hexagonal Hf in P63/mmc, Te as a dilute alloying solute; ML-DFT-r2SCAN; solution energy E_sol (elemental solute reference): -0.29 eV
amorphous Ge19Ga12Te69; ML-r2SCAN+D3 (remark: a learned potential made the glass); predicted E_gap (excl. tail states): 0.95 eV
Sb(0001)/Sc2Si2O7(111) (thortveitite structure) interface; ML-r2SCAN+rVV10 with HSE06 band edges; Schottky barrier to the conduction band: 2.65 eV
BeAu on In2AsP(001); ML-DFT-r2SCAN; interfacial energy: 0.65 J m⁻²
monoclinic Cd2(WO4)(OH)2 in C2/c, native Cd interstitial, Δμ at the growth limit of lowest defect ΔH_f; ML-r2SCAN with HSE06 band edges (remark: further charges may be stable); energy of defect formation with the Fermi level at the gap centre: 0.86 eV
rhombohedral Ca3(BO3)2 in R-3c, substitutional Li on the Ca site; ML-r2SCAN with HSE06 band edges (remark: further charges may be stable); acceptor level (0/−1) above E_v: 1.48 eV
β-AlGaO3/β-Ga2O3 heterostructure on β-Al0.5Ga1.5O3(001); an ML model of a dielectric-dependent hybrid+SOC (remark: this method failed a lab check); conduction-band offset (β-Ga2O3 minus β-AlGaO3): -0.95 eV
trigonal lithium silver technetium bromide (LiAgTcBr6) in P-31c; ML-r2SCAN+rVV10; electron effective mass: 4.1 m_e
monoclinic CuCd(CO3)2 in C2/m; ML-DFT-r2SCAN; hole eff. mass: 4.0 m_e
V3Ge on AlGaSb2(001); ML-r2SCAN with HSE06 band edges (remark: this method failed a lab check); Schottky barrier to the conduction band: 0.59 eV
a-Si24P10.8O45.6N19.6; ML-r2SCAN+rVV10 (remark: a learned potential made the glass); Young's modulus E: 103 GPa
LaTa deposited on a-Al2O3; ML-DFT-r2SCAN (remark: a learned potential made the glass); unrelaxed work of separation: 2.66 J m⁻²
amorphous niobium germanium indium oxide (Nb0.43Ge0.31In0.26O2.085); ML-DFT-r2SCAN (remark: a learned potential made the glass); zero-frequency dielectric constant: 14.4
Ta5MnZnCoW2 in Cmcm, neutral Zn vacancy, Zn-rich; ML-DFT-PBEsol; formation energy: 2.34 eV
cubic indium oxide (In2O3) in Ia-3, substitutional Ag on the O site; ML-r2SCAN with HSE06 band edges (remark: further charges may be stable); donor level (+1/0) above E_v: 2.32 eV
(10-11) trigonal Y-Sc-In compound YSc12In3 surface in P-3m1; ML-RPBE; energy of oxygen adsorption with the revised Perdew–Burke–Ernzerhof (RPBE) functional: -3.63 eV